ML estimates

| compound | symmetry | functional | reflectance (dip in reflectance) [%] |
|---|---|---|---|
| Ba1 In1 Y1 Zn1 | P4mm | ML-r2SCAN | 52.6 |
| Al2 Na1 | Imma | ML-r2SCAN | 58.1 |
| Sr2Zn2Ag | P4/mbm | ML-r2SCAN | 55.3 |
| Al4 La2 Rh5 | Fmmm | ML-r2SCAN | 44.0 |
| C1 Cr1 Mn2 Ti1 | P4/mmm | ML-r2SCAN | 45.1 |
| Mg1 Ru1 Sn2 | Cmcm | ML-r2SCAN+rVV10 | 46.5 |
| Al3 Rh18 Sc7 Ta4 W2 | P4/mmm | ML-r2SCAN | 43.6 |
| Ag20 La7 Mg6 Y1 | Cmce | ML-r2SCAN | 48.8 |